Machine-learning estimates, not calculations

We ran surrogate r2SCAN+rVV10 on P-6m2 ZrTe(10-11) deposited on P63/mmc Pt2B(0001) and found that its work of separation per unit area is 3.3 J m-2.
When F-43m ZnTe(100) deposited on Cmce LaOS(201) is calculated with surrogate r2SCAN+rVV10, the work of separation per unit area is 0.7 J m-2.
When Fd-3m HfMo2(100) deposited on Pnma Ba3GeO(010) is calculated with surrogate r2SCAN+rVV10 (remark: this method failed a lab check: work of separation), the work of separation per unit area is 1.9 J m-2.
We ran surrogate r2SCAN+rVV10 on P6/mmm YGa2(0001) deposited on Fm-3m Cs2ZrCl6(111) (remark: this method failed a lab check: work of separation) and found that its work of separation per unit area is 0.6 J m-2.
We ran surrogate r2SCAN+rVV10 on P42/mnm RuIn3(001) deposited on Pnna GeAsSe(001) and found that its work of separation per unit area is 0.6 J m-2.
We ran surrogate r2SCAN+rVV10 on R-3m Bi3Se4(0001) deposited on Fm-3m Au(111) and found that its work of separation per unit area is 0.7 J m-2.
When P42/mnm GeO2(100) deposited on I4/mmm Sr2TiO4(001) is calculated with surrogate r2SCAN+rVV10, the work of separation per unit area is 0.6 J m-2.
When P-3m1 ZrSe2(0001) on I41/amd TiO2(112) is calculated with surrogate r2SCAN+rVV10, the work of separation per unit area is 0.2 J m-2.
When Pnma CaTiO3(010) deposited on P4/nmm LaCuOSe(102) is calculated with surrogate r2SCAN+rVV10, the work of separation per unit area is 1.2 J m-2.
We ran surrogate r2SCAN+rVV10 on P63/mmc Pt2Si3(0001) deposited on Pnma Ir2Si(001) and found that its work of separation per unit area is 3.4 J m-2.
We ran surrogate r2SCAN+rVV10 on P63/mmc Mg(0001) deposited on C2/m CoGe(001) and found that its work of separation per unit area is 2.5 J m-2.
When Hf(0001) on GeO2(0001) (quartz structure) is calculated with surrogate r2SCAN+rVV10 (remark: this method failed a lab check: a work of adhesion's change between two substrates), the interface separation energy is 1.9 J m-2.